| Crystal | Symmetry | Method | Result |
|---|---|---|---|
| Ca2IrAl7 | I41md | ML-r2SCAN meta-GGA | elastic constant (C12) 40 GPa |
| Mg6Ag5Ni | Immm | ML-r2SCAN meta-GGA | interband ε2 (2 eV) 19 |
| monoclinic Ca2BeZn3P4 | C2/m, monoclinic | ML-r²SCAN+rVV10 shifted to the HSE06 gap | refractive index at long wavelengths 3.1 |
| Sc2CrPd9 | P4/mmm | ML-r2SCAN meta-GGA | bulk over shear modulus 2.7 |